Surrogate-model predictions

With ML-DFT-HSE06, we obtain for the (Y<sub>Al</sub> + Co<sub>i</sub>) complex in rhombohedral perovskite LaAlO<sub>3</sub> a pair binding energy (isolated defects minus complex) for Y<sub>Al</sub><sup>0</sup> + Co<sub>i</sub><sup>0</sup> -> (Y<sub>Al</sub>–Co<sub>i</sub>)<sup>0</sup> of 0.27 eV. With estimated DFT-HSE06, we obtain for the (Be<sub>Si</sub> + Li<sub>i</sub>) complex in β-Si<sub>3</sub>N<sub>4</sub> a pair binding energy (isolated defects minus complex) for Be<sub>Si</sub><sup>-</sup> + Li<sub>i</sub><sup>+</sup> -> (Be<sub>Si</sub>–Li<sub>i</sub>)<sup>0</sup> of 1.28 eV. With ML-predicted DFT-HSE06, we obtain for I on O's site next to Zr on Ga's site in β-Ga2O3 (space group C2/m) a pair binding energy (isolated defects minus complex) for I<sub>O</sub><sup>2+</sup> + Zr<sub>Ga</sub><sup>+</sup> -> (I<sub>O</sub>–Zr<sub>Ga</sub>)<sup>3+</sup> of -0.87 eV. Calculations on the (Br<sub>O</sub> + Cu<sub>Al</sub>) complex in theta-Al<sub>2</sub>O<sub>3</sub> (space group C2/m) with ML-estimated DFT-HSE06 (remark: shallow levels aren't counted) yield a charge-state transition level (+/0) referenced to the VBM of 1.39 eV. Calculations on diffusion of interstitial Si in gallium nitride (GaN) (neutral charge state) with ML-estimated DFT-r2SCAN yield a migration barrier of 1.23 eV. With ML-estimated DFT-HSE06, we obtain for a Sn dopant on a Zr site paired with vanadium in an interstitial position in zircon-type ZrSiO<sub>4</sub> (remark: shallow levels aren't counted) a charge-state transition level (-/2-) under the CBM of 0.59 eV. With ML-predicted DFT-HSE06, we obtain for the (In<sub>La</sub> + F<sub>i</sub>) complex in A-type La<sub>2</sub>O<sub>3</sub> a pair binding energy (isolated defects minus complex) for neutral defects of 0.31 eV. Calculations on the (Na<sub>Ga</sub> + Te<sub>P</sub>) complex in gallium phosphide (GaP) with estimated DFT-HSE06 (remark: shallow levels aren't counted) yield a charge-state transition level (+/0) referenced to the VBM of 0.04 eV. Calculations on the (Be<sub>Zr</sub> + Ti<sub>Zr</sub>) complex in monoclinic ZrO<sub>2</sub> (space group P2<sub>1</sub>/c) with surrogate DFT-HSE06 (remark: shallow levels aren't counted) yield a charge-state transition level (0/2-) referenced to the VBM of 1.47 eV. Calculations on the (Si<sub>In</sub> + Zn<sub>Ga</sub>) complex in CuAu-type In<sub>0.5</sub>Ga<sub>0.5</sub>As (modeled as an ordered alloy) with ML-estimated DFT-HSE06 yield a pair binding energy (isolated defects minus complex) for E<sub>F</sub> at the CBM of 0.32 eV. Calculations on the (B<sub>Si</sub> + Bi<sub>Si</sub>) complex in 4H-SiC with ML-DFT-HSE06 yield a pair binding energy (isolated defects minus complex) for B<sub>Si</sub><sup>-</sup> + Bi<sub>Si</sub><sup>+</sup> -> (B<sub>Si</sub>–Bi<sub>Si</sub>)<sup>0</sup> of 0.75 eV. With estimated DFT-HSE06, we obtain for Sb on Si's site next to interstitial K in alpha-quartz SiO2 (space group P3221) (remark: shallow levels aren't counted) a charge-state transition level (2+/0) referenced to the VBM of 3.42 eV.